At the ML model of a learned potential level, amorphous As53Al47 oxynitride with 9% N shows a volumetric mass density of 3.5 g/cm3.

According to ML-DFT (r2SCAN), SrAlH5 [Pna21] has a G-modulus of 28 GPa.

According to ML-DFT (r2SCAN), Ca2 Cu1 Pt2 [Immm] has a predicted electronic band gap of 0.0 eV.

At the ML-DFT (r2SCAN) level, Cd1 Cu1 Hg1 In1 Te4 [I4̄] (temp. 300 K) shows a lattice contribution to thermal conductivity in the isotopically pure limit of 1.9 W m⁻¹ K⁻¹.

At the ML-r2SCAN+rVV10 level, Nb₂AlC(0001) [P6₃/mmc] on a NaInS₂(101̄4) [R3̄m] substrate (remark: this method failed a lab check) shows an interfacial work of separation of 2.6 J m⁻².

According to ML-r2SCAN+rVV10, the Se4 Sn1 Sr3 (1 1 1) surface [Pmmm] has a surface energy σ of 0.5 J m⁻².

According to ML-DFT (r2SCAN), Lu7 O14 Pb2 [P1] has a hole effective mass of 7 m₀.

According to ML-DFT (r2SCAN), the (102) surface of Ho4Ga3Ge [Pmm2] has a surface energy σ of 1.2 J m⁻².